Estimates, from a fitted model

# ML-estimated shear modulus [GPa]; ML-estimated Debye temperature [K]
Tb3P2: 40.8, 275
P21 ErHN4O12: 10.2, 262
NaCl0.97I0.03: 13.8, 300
Na2Au4S3: 10.5, 137
N0.9975Ni0.0025: 1.28, 83.2
Cs0.5Rb0.5I: 6.1, 116
EuF3Na: 27.8, 330
Cu2Ga0.15Ge0.85Se3: 22.3, 243
H2CrO4: 11.0, 302
SiB2S5: 14.6, 298
SiN (silicon mononitride): 78, 672
CaTiFe6O12: 75, 580
CeSi0.85Cu2Ge1.15: 61, 328
KInF4 (potassium tetrafluoroindate): 18.6, 288
Zn0.92Ba0.08Au2F8: 12.5, 183
Ru0.92Ni0.08Ge: 82, 389
SbNbCr2O8: 109, 607
Mn2FeCrO6: 74, 553
BaTi0.01Ca0.99Ga4O8: 44.7, 404
Zr3Si0.3Ge0.7C2: 116, 559
CdH2: 14.5, 243
V2IrC: 142, 464
Ge2Cl2O: 9.5, 192
Ti2AlC0.3N0.7 (P63/mmc, no. 194): 121, 721
MgPtCl6: 12.5, 207
Si0.78Al0.22O1.972H0.016: 41.1, 576
CuPbF6: 16.3, 225
TmNiSb2 (Cmcm, no. 63): 37.6, 242
Sc3Ta6V14Cr2: 48.1, 309
C0.9975O0.0025: 534, 2205
CoTe (cobalt monotelluride): 43.1, 266
Dy2MoSe5: 34.2, 244